Estimated by a model fitted to DFT

Q: What does surrogate HSE06 give for a carbon atom at an interstitial site next to a Cl_i interstitial in β-Ga2O3?
A: The association energy for C_i(0) + Cl_i(-1) → C_i–Cl_i(-1) is 0.8 eV.